{"compound": "Ag3Pt7Cu2", "space_group": "R-3m", "method": "ML-r2SCAN meta-GGA", "width of hyperbolic range [eV]": 0.00}
{"compound": "Ca2LaPaN4", "space_group": "P2/m", "method": "ML-r²SCAN+SOC", "valence spin splitting [meV]": 0.0}